Q: What does ML-r2SCAN meta-GGA give for Va_Mg (q = 0) in Y3Mg4In2Pt11 (No. 62) (Mg-rich)?
A: The unrelaxed E_form is 2.55 eV.

Q: What does ML-r2SCAN+rVV10 give for Va_Mg (q = 0) in MgInAlSe4 (No. 82) (Mg-rich)?
A: The unrelaxed E_form is 5.3 eV.

Task: estimate the ML-r2SCAN meta-GGA result for Va_Si (q = 0) in Ca2YAl4Si4 (No. 71) (Si-rich).
Answer: unrelaxed E_form 1.39 eV

Task: estimate the ML-r2SCAN meta-GGA result for a neutral Y vacancy in YRhIn (P-62m) (Y-rich).
Answer: unrelaxed E_form 3.95 eV